Surrogate-model predictions

According to ML-predicted HSE06 hybrid DFT, the Mnᵢ–Va_C complex in 4H-SiC (remark: shallow levels aren't counted) has a (+/0) defect level above the top of the valence band of 1.82 eV.
At the estimated HSE06 hybrid DFT level, the vanadium interstitial neighboring Lu at the In position in bixbyite In₂O₃ shows a pair binding energy (neutral pair from neutral constituents, energy cost of separating the pair) of 0.13 eV.